Estimated by a model fitted to DFT

| compound | space group | system | functional | result |
|---|---|---|---|---|
| HfO2 | Pca21, no. 29 | iron–vacancy defect pair (Fe_{i}–V_{O}) | ML-HSE | pair binding energy for V_{O}[2-] + Fe_{i}[2-] → (V_{O}-Fe_{i})[4-] (energy released on pairing) 0.99 eV |
| Si-I | - | iron–carbon defect pair (Fe_{i}–C_{i}) | ML-predicted HSE | pair binding energy for C_{i}[0] + Fe_{i}[0] → (C_{i}-Fe_{i})[0] (energy released on pairing) 1.5 eV |
| monoclinic ZrO2 | P21/c, no. 14 | vanadium interstitial defect paired with a chlorine-for-oxygen substitution | ML-HSE | pair binding energy for Cl_{O}[0] + vanadium_{i}[-] → (Cl_{O}-vanadium_{i})[-] (energy released on pairing) 0.68 eV |
| θ-Al2O3 | C2/m | Nb on Al's site next to interstitial Ni | ML-HSE | pair binding energy for Nb_{Al}[2+] + Ni_{i}[+] → (Nb_{Al}-Ni_{i})[3+] (energy released on pairing) -1.06 eV |